ML-r2SCAN meta-GGA predicts that strontium nickel phosphide (SrNi4P2) (space group R-3m, No. 166) has an average interband ε₂ between 800 and 2500 nm of 26.4.

ML-r2SCAN meta-GGA gives Zn4GeAl4 (space group I4/mmm, No. 139) an average interband ε₂ between 800 and 2500 nm of 54.6.

ML-r2SCAN meta-GGA predicts that Mn5F (space group Cm) has an average interband ε₂ between 800 and 2500 nm of 24.6.

ML-r2SCAN meta-GGA predicts that platinum nickel silicide (Pt4Ni7Si6) (space group Im-3m, No. 229) has an average interband ε₂ between 800 and 2500 nm of 35.2.

ML-r2SCAN meta-GGA gives scandium gold aluminum phosphide (Sc3Au2Al2P4) (space group P-3m1, No. 164) an average interband ε₂ between 800 and 2500 nm of 15.1.

ML-r2SCAN meta-GGA predicts that SmIn4Cd intermetallic (space group F-43m, No. 216) has an average interband ε₂ between 800 and 2500 nm of 69.0.

ML-r2SCAN+rVV10 gives Sr14Zn7CdSb8P8Se2 (space group P4/mmm) an average interband ε₂ between 800 and 2500 nm of 2.3.

ML-r2SCAN meta-GGA gives CaBiMg intermetallic (space group P-6m2, No. 187) an average interband ε₂ between 800 and 2500 nm of 4.2.